According to an ML model of the study of adsorption in HSE06 (starting from r2SCAN+rVV10's structures), the (001) surface plane of B2PW5 (space group I4/mcm) has an adsorption energy of O by HSE06 of -1.35 eV.
According to ML-RPBE, the (110) surface plane of CaPd3Sb (space group Imma) has an adsorption energy of H by RPBE of -0.36 eV.
According to ML-BEEF-vdW, on RPBE's structures, the (102) surface plane of B2Be3Si (space group I-42d) has an adsorption energy of O by BEEF-vdW of -1.67 eV.
At the ML-RPBE level, the (331) surface plane of LiMn6Pd (space group Fm-3m) shows an adsorption energy of C by RPBE of 1.42 eV.
At the ML-RPBE level, the (01-11) surface plane of C6N5RhZr12 (space group P-3m1) shows an adsorption energy of N by RPBE of -0.97 eV.
According to ML-r2SCAN, the (11-23) surface plane of CaO5Tl8 (space group R-3m) has an adsorption energy of O by r2SCAN of 1.73 eV.
According to an ML model of the study of adsorption in HSE06+D4 (starting from r2SCAN's structures), the (010) surface plane of Ga2LaTi (space group Cmcm) has an adsorption energy of O by HSE06+D4 of -1.65 eV.
At the ML-RPBE level, the (20-3) surface of Ir2SbO6 (space group C2/m) shows an adsorption energy of OH by RPBE of 0.34 eV.
According to ML-RPBE, the (01-18) surface plane of C4ScTa3 (space group R-3m) has an adsorption energy of C by RPBE of 2.74 eV.
According to an ML model of the study of adsorption in HSE06+D4 (starting from r2SCAN's structures), the (001) surface plane of Cd2Se5Zn3 (space group I-4m2) has an adsorption energy of CO by HSE06+D4 of -0.25 eV.
At the ML model of the study of adsorption in HSE06 (starting from r2SCAN's structures) level, the (110) surface of Y2Fe3Si4 (space group Ibam) shows an adsorption energy of OH by HSE06 of -1.52 eV.
According to ML-r2SCAN, the (201) surface plane of Ca2Ge6Mg3Mn6Sr (space group Cmm2) has an adsorption energy of O by r2SCAN of -1.76 eV.
At the ML model of the study of adsorption in HSE06+D4 (starting from r2SCAN's structures) level, the (010) surface plane of Ag2Al5Sr (space group Immm) shows an adsorption energy of H by HSE06+D4 of -0.51 eV.
According to an ML model of the study of adsorption in HSE06+D4 (starting from r2SCAN+rVV10's structures), the (011) surface plane of Al2HfMgO6 (space group Pm) has an adsorption energy of C by HSE06+D4 of 4.62 eV.
According to an ML model of the study of adsorption in HSE06 (starting from r2SCAN+rVV10's structures), the (0001) surface plane of C2MgTi3 (space group P6_3/mmc) has an adsorption energy of H by HSE06 of -1.47 eV.
According to ML-RPBE, the (10-12) surface plane of Co3Ge2Mn (space group P-3m1) has an adsorption energy of N by RPBE of -0.45 eV.
According to an ML model of the study of adsorption in HSE06 (starting from r2SCAN's structures), the (001) surface of CuAg2Al6 (space group Immm) has an adsorption energy of CH3 by HSE06 of 0.31 eV.
According to ML-RPBE, the (011) surface of Ge2WO7 (space group P-1) has an adsorption energy of S by RPBE of 1.15 eV.
At the ML model of the study of adsorption in HSE06 (starting from r2SCAN's structures) level, the (121) surface plane of Au4Si4Y3 (space group Immm) shows an adsorption energy of CO by HSE06 of -0.78 eV.
According to ML-RPBE, the (100) surface of TiSc3C (space group Pnma) has an adsorption energy of H by RPBE of -1.06 eV.
According to ML-RPBE, the (113) surface plane of AlFe6Ti (space group P4/mmm) has an adsorption energy of OOH by RPBE of 2.23 eV.
According to ML-RPBE, the (0001) surface plane of NbSSe (space group P-3m1) has an adsorption energy of OOH by RPBE of 4.68 eV.
According to an ML model of the study of adsorption in HSE06 (starting from r2SCAN's structures), the (100) surface plane of CuInO16Pd2S4 (space group C2) has an adsorption energy of Cl by HSE06 of 0.53 eV.
According to ML-RPBE, the (210) surface plane of Cu2GaIr (space group F-43m) has an adsorption energy of H by RPBE of -0.39 eV.